Surrogate-model predictions

When the N_i defect with a single O interstitial as its nearest neighbour in quartz (SiO2) (P3221) is calculated with estimated HSE06, the association energy for N_i(-1) + O_i(0) → N_i–O_i(-1) is 2.59 eV. We ran surrogate HSE06 on the As-on-N substitution directly beside a single Co interstitial in hexagonal GaN and found that its binding energy for E_F pinned at the valence band's top is 0.2 eV. When Si substituting for N and Ca substituting for Al on neighbouring sites in wurtzite AlN is calculated with surrogate HSE06, the binding energy (positive if they attract) (Fermi level at the valence band's top) is 3.59 eV. When a F_i interstitial beside tellurium substituting for arsenic in zinc-blende GaAs is calculated with estimated HSE06, the pair binding energy for a Fermi level at the conduction band's bottom is 0.44 eV. We ran ML-HSE06 on the C_Te-H_i complex in zinc-blende ZnTe (remark: shallow levels aren't counted) and found that its -1/-3 ionization level above the VBM is 2.2 eV. When Si on the O site next to a Cu atom at an interstitial site in monoclinic ZrO2 is calculated with surrogate HSE06 (remark: shallow levels aren't counted), the CBM-referenced depth of ε(+7/+5) is 3.04 eV. We ran ML-estimated HSE06 on Bi on Si's site next to interstitial Cr in diamond cubic Si (Fd-3m) and found that its binding energy (positive if they attract) (Bi_Si(+1) + Cr_i(+1) → Bi_Si–Cr_i(+2)) is -0.31 eV. When the Ta_B-H_i pair in cubic BAs (F-43m) is calculated with ML-predicted HSE06 (remark: shallow levels aren't counted), the 0/-1 thermodynamic level (from VBM) is 1.82 eV. When a carbon atom occupying an oxygen site paired with phosphorus on the oxygen site in monoclinic Ga2O3 is calculated with ML-HSE06, the fixed-charge binding energy (q = +7) is -1.95 eV. When diffusing Pd interstitials in the +1 charge state in GeO2 (α-quartz) is calculated with estimated r2SCAN, the kinetic barrier to long-range diffusion is 0.49 eV. When Be on Ti's site next to a vacancy of Ti in anatase TiO2 is calculated with ML-HSE06, the binding energy for all-neutral constituents is 1.08 eV. When a nearest-neighbor pair of a Na_i interstitial and Be replacing a Hf atom in baddeleyite-type HfO2 is calculated with ML-estimated HSE06 (remark: shallow levels aren't counted), the ε(+1/-1) measured down from the conduction band edge is 4.54 eV. We ran estimated HSE06 on the F_C-Ge_C pair in C (Fd-3m) (remark: shallow levels aren't counted) and found that its E(0/-1) − E_VBM is 3.17 eV. When the nearest-neighbour configuration of the B-on-Ti substitution and substitutional B on the Ti site in tetragonal SrTiO3 is calculated with ML-predicted HSE06 (remark: shallow levels aren't counted), the transition level above valence band (0/-2) is 0.94 eV. We ran ML-predicted HSE06 on interstitial vanadium diffusion in ordered zinc-blende Si₀.₅Ge₀.₅ (F-43m) (charge state 0) and found that its migration barrier is 1.39 eV. When S on the C sublattice immediately neighbouring Co on the C sublattice in 4H-SiC (P63mc) is calculated with estimated HSE06, the binding energy (positive if they attract) (Co_C(+1) + S_C(+2) → Co_C–S_C(+3)) is -0.55 eV. We ran ML-estimated HSE06 on Cd on Hf's site next to La on Hf's site in HfZrO4 (Pc) (an ordered alloy) and found that its binding energy (positive if they attract) (Cd_Hf(0) + La_Hf(+1) → Cd_Hf–La_Hf(+1)) is 0.88 eV. When gallium substituting for oxygen paired with nitrogen in place of one oxygen atom in hafnon, HfSiO4 is calculated with ML-HSE06 (remark: shallow levels aren't counted), the ε(-1/-2) above the valence band maximum is 4.54 eV. When Ta substituting for Si adjacent to a single Sc atom replacing Si in β-Si3N4 is calculated with estimated HSE06, the binding energy evaluated at the conduction band's bottom is -0.7 eV. When Zr_i(+2) in zinc-blende CdTe is calculated with surrogate r2SCAN, the migration barrier is 1.05 eV. We ran ML-HSE06 on one P atom in place of a host O atom and Zr on the Al sublattice on neighbouring sites in alpha-Al2O3 (R-3c) (remark: shallow levels aren't counted) and found that its transition level for 0/-1 relative to the VBM is 6.72 eV. We ran ML-predicted HSE06 on interstitial Fe paired with one Cu atom in place of a host W atom at nearest-neighbour distance in 2H-WSe2 (remark: shallow levels aren't counted) and found that its location of ε(0/-1) above the valence band edge is 0.52 eV. We ran ML-HSE06 on interstitially diffusing Ru carrying total charge +4 in wurtzite ZnO and found that its energy barrier for diffusion (excluding formation) is 1.59 eV. When Cl replacing an O atom next to Sn replacing an Al atom in rhombohedral LaAlO3 is calculated with ML-HSE06, the reaction energy gain for Cl_O(+1) + Sn_Al(+1) → Cl_O–Sn_Al(+2) is -0.16 eV.